Estimates for ideal, clean interfaces

Formula  Method  Remark  Result
Fm-3m Li3Sb(100) on P43212 Y2Ge2O7(001)  estimated r²SCAN+rVV10  -  work of separation (WoS) 1.51 J m-2
P-3m1 Ni2In3(0001) on P63/mmc Co(10-11)  estimated r²SCAN+rVV10  -  work of separation (WoS) 2.45 J m-2
YSi2(10-10) (P6/mmm)/Sr2NBr(0001) (R-3m)  estimated r²SCAN+rVV10  this method failed a lab check: work of separation  work of separation (WoS) 0.28 J m-2
LaCu2(10-11) (P6/mmm)/SmRh(110) (Pm-3m)  estimated r²SCAN+rVV10  -  work of separation (WoS) 2.29 J m-2
SiO2(001) (I-42d)/Ca3BiN(100) (Pm-3m)  estimated r²SCAN+rVV10  -  work of separation (WoS) 3.16 J m-2
TiSi2(010) (Cmcm)/Nb3Si(100) (P42/n)  estimated r²SCAN+rVV10  -  work of separation (WoS) 3.97 J m-2
CoAl(110) on AlN(10−10) (wurtzite structure)  estimated r²SCAN+rVV10  this method failed its lab check  interfacial cleavage energy 2.32 J m-2
Nb(110)/O-terminated delafossite-type PtCoO2(01−11)  estimated r²SCAN+rVV10  this method has passed no lab check, and failed one on pairs that react  interfacial cleavage energy 4.27 J m-2
Sm(0001) (P63/mmc)/Ba4Ta2O9(0001) (P63/m)  estimated r²SCAN+rVV10  this method failed a lab check: work of separation  work of separation (WoS) 0.73 J m-2
ZrTe2(0001) (P-3m1)/Al2TiO5(011) (Cmcm)  estimated r²SCAN+rVV10  this method failed a lab check: work of separation  work of separation (WoS) 0.2 J m-2
Fm-3m TaN(100) on Cmcm Pd3S(110)  estimated r²SCAN+rVV10  -  work of separation (WoS) 2.53 J m-2
R3m BaTiO3(11-20) on P42/mnm GeO2(110)  estimated r²SCAN+rVV10  -  work of separation (WoS) 0.9 J m-2
ScNi2(110) (Fd-3m)/Ag2SeO4(011) (Fddd)  estimated r²SCAN+rVV10  this method failed a lab check: work of separation  work of separation (WoS) 3.17 J m-2
MgAg(100) (Pm-3m)/CuInO2(01-12) (R-3m)  estimated r²SCAN+rVV10  this method failed a lab check: work of separation  work of separation (WoS) 1.55 J m-2
P63/mmc V2AlC(0001) on Pm-3m YbPd(110)  estimated r²SCAN+rVV10  -  work of separation (WoS) 3.05 J m-2
P4/nmm ZrSiS(001) on P63/mmc Os(0001)  estimated r²SCAN+rVV10  -  work of separation (WoS) 2 J m-2
LaMg3(111) (Fm-3m)/OsP2(001) (Pnnm)  estimated r²SCAN+rVV10  this method failed a lab check: work of separation  work of separation (WoS) 3.4 J m-2
Ru5Si3(110) (Pbam)/PtSb(10-10) (P63/mmc)  estimated r²SCAN+rVV10  -  work of separation (WoS) 2.72 J m-2
PbTi3O7(001) (P21/m)/Cs2TeCl6(111) (Fm-3m)  estimated r²SCAN+rVV10  -  work of separation (WoS) 0.46 J m-2
Ge(110) (Fd-3m)/FeP2(010) (Pnnm)  estimated r²SCAN+rVV10  -  work of separation (WoS) 1.72 J m-2
Fe3Al2Si4(010) (Cmcm)/Bi2Ru2O7(110) (Fd-3m)  estimated r²SCAN+rVV10  -  work of separation (WoS) 3.91 J m-2
IrGe4(0001) (P3121)/K3Bi(10-10) (P63/mmc)  estimated r²SCAN+rVV10  this method failed a lab check: work of separation  work of separation (WoS) 1.03 J m-2
Ni(110) (Fm-3m)/Mo2C(101) (Pbcn)  estimated r²SCAN+rVV10  -  work of separation (WoS) 4.74 J m-2
Mo2C(010) (Pbcn)/CsCl(110) (Pm-3m)  estimated r²SCAN+rVV10  this method failed a lab check: work of separation  work of separation (WoS) 0.75 J m-2
R-3m SrNiF6(11-20) on P63/mmc SrCuAs(10-12)  estimated r²SCAN+rVV10  -  work of separation (WoS) 2.75 J m-2
I4/mmm In(001) on P6/mmm BaAg5(11-21)  estimated r²SCAN+rVV10  -  work of separation (WoS) 1.53 J m-2
P21/m ZrTe3(10-1) on P213 RhSi(110)  estimated r²SCAN+rVV10  -  work of separation (WoS) 1.09 J m-2
ZrSi(010) (Cmcm)/Sr3BiN(110) (Pm-3m)  estimated r²SCAN+rVV10  this method failed a lab check: work of separation  work of separation (WoS) 0.85 J m-2
Hf5Si3(0001) (P63/mcm)/ZrTe5(010) (Cmcm)  estimated r²SCAN+rVV10  -  work of separation (WoS) 1.95 J m-2
NiSi(001) (Pnma)/BiGaO3(001) (Pcca)  estimated r²SCAN+rVV10  this method failed a lab check: work of separation  work of separation (WoS) 1.79 J m-2
CoGa3(001) (P42/mnm)/Ti8C5(01-12) (R-3m)  estimated r²SCAN+rVV10  -  work of separation (WoS) 3.05 J m-2
Mo3Si(110) (Pm-3n)/MnPd(001) (P4/mmm)  estimated r²SCAN+rVV10  -  work of separation (WoS) 4.46 J m-2